The ML-estimated energy gap of Nb₂Te₃.₇SiSe₀.₃ lies near 0.24 electron-volts.
At room temperature, Ba2Na0.92Li0.08IO6 (Fm-3m) has an ML-estimated lattice constant a of 8.16 angstroms.
Working with Cd₇Zn₃SeS₉? Remember its ML-estimated energy of formation is -0.83 eV per atom.
Ba1.812H2.618Br0.8Cl0.2 (P-3m1) has an ML-estimated band gap energy of approximately 3.8 eV.
For comparison, Nb0.87Mo0.13 has an ML-estimated Debye temperature Θ_D of 271 K.
ML-estimated formation energy (DyYb₉K₃F₃₃): -4.1 eV per atom
LiAlC₂O₆ is characterized by a room-temperature ML-estimated zero-frequency dielectric constant of 7.6.
"GaInNa₃P₃","ML-estimated phononic thermal conductivity","1.71 W/(m K)"